Surrogate-model predictions

Pm-3m CoGa(110) on R3m KNO3(11-20); ML-r²SCAN+rVV10 (remark: this method failed a lab check: work of separation); work of separation (WoS): 0.53 J/m2